Surrogate-model predictions

Task: estimate the ML-estimated hybrid DFT (HSE06) result for Ge on Si's site next to interstitial Be in 3C-SiC in F-43m (remark: shallow levels aren't counted).
Answer: (0/2+) defect level above the top of the valence band 2.14 eV

Q: What does estimated hybrid DFT (HSE06) give for a complex of F at an interstitial site and Ni at an interstitial site in orthorhombic HfO₂ in Pca2₁ (remark: shallow levels aren't counted)?
A: The (3-/1-) defect level above the top of the valence band is 5.45 eV.

Q: What does estimated hybrid DFT (HSE06) give for a complex of C on the O site and Mg on the Al site in theta-Al₂O₃ (remark: shallow levels aren't counted)?
A: The (3-/2-) defect level above the top of the valence band is 5.32 eV.